These calculated values have been blurred a little, so none is exact

compound, symmetry, system, functional, remark, result
C, Fd-3m, P on C's site next to a vacancy of C, approximate HSE06, -, binding energy (positive if they attract) (Fermi level at the conduction band's bottom) 9.15 eV
gallium monophosphide (GaP), -, "diffusion of interstitial chlorine, -1 charge state", approximate HSE06, -, migration barrier (in all three dimensions) 1 eV
bixbyite indium sesquioxide, -, pair made of zinc incorporated on the indium sublattice and zirconium incorporated on the indium sublattice (ZnIn–ZrIn), approximate HSE06, -, binding energy (positive if they attract) (between neutral defects) 2.02 eV
hexagonal boron nitride, -, pair made of magnesium incorporated on the boron sublattice and antisite nitrogen on the boron sublattice (MgB–NB), approximate HSE06, N_B(+2) may not be converged, binding energy (positive if they attract) (Fermi level at the valence band's top) 0.96 eV
4H-carborundum, -, pair made of antisite silicon on the carbon sublattice and oxygen at an interstitial site (Si(C)–O(i)), approximate HSE06, -, binding energy (positive if they attract) (between neutral defects) 0.74 eV
hafnium zirconate (HfZrO4), Pc, "pair made of scandium incorporated on the hafnium sublattice and tungsten incorporated on the hafnium sublattice (ScHf–WHf), ordered mixed crystal", approximate HSE06, -, binding energy (positive if they attract) (Sc_Hf(0) + W_Hf(+2) → Sc_Hf–W_Hf(+2)) 0.03 eV
HfSiO4, I41/amd, Ti on Hf's site next to Y on Hf's site, approximate HSE06, -, transition level above valence band (+1/0) 0.01 eV
wurtzite GaN, P63mc, As on N's site next to Li on Ga's site, approximate HSE06, As_N–Li_Ga can rearrange into a lower defect, transition level below conduction band (0/-1) 1.58 eV
2H-WSe2, P63/mmc, O on Se's site next to a vacancy of W, approximate HSE06, -, binding energy (positive if they attract) (Fermi level at the valence band's top) 0.64 eV
β-trisilicon tetranitride, P6_3/m, vacant nitrogen site (VN), approximate HSE06, -, transition level above valence band (0/-1) 3.12 eV
cubic yttrium(III) oxide, -, pair made of calcium incorporated on the yttrium sublattice and fluorine incorporated on the oxygen sublattice (CaY–FO), approximate HSE06, -, binding energy (positive if they attract) (Ca_Y(-1) + F_O(+1) → Ca_Y–F_O(0)) 0.24 eV
alpha-aluminium oxide, -, pair made of carbon incorporated on the aluminum sublattice and a vacant aluminum site (CAl–VAl), approximate HSE06, v_Al can rearrange into a lower defect, binding energy (positive if they attract) (C_Al(+1) + v_Al(-3) → C_Al–v_Al(-2)) 2.1 eV
strontium titanium oxide (SrTiO3), I4/mcm, "diffusion of interstitial bromine, tetragonal, -1 charge state", approximate HSE06, "r2SCAN's barrier changed by +0.34 eV from the smaller supercell to the larger, so it may not be converged in the cell's size", migration barrier (in all three dimensions) 1.93 eV
magnesium monoxide (MgO), -, pair made of sodium incorporated on the magnesium sublattice and scandium incorporated on the magnesium sublattice (NaMg–ScMg), approximate HSE06, -, binding energy (positive if they attract) (Na_Mg(-1) + Sc_Mg(+1) → Na_Mg–Sc_Mg(0)) 0.66 eV
tin(IV) oxide (SnO2), P4_2/mnm, "diffusion of interstitial tungsten, rutile, +3 charge state, unpaired electrons: 1", approximate HSE06, "r2SCAN's barrier changed by +0.36 eV from the smaller supercell to the larger, so it may not be converged in the cell's size; In r2SCAN, at the lowest form, a mostly filled level lies 0.40 eV above the host's conduction edge, so with that method's gap the defect may not hold this charge there", migration barrier (within the (0 0 1) plane) 1.68 eV
monoclinic HfO2, P21/c, C on O's site next to Ca on Hf's site, approximate HSE06, the host may rearrange around C_O–Ca_Hf(+4), transition level above valence band (+4/+2) 2.7 eV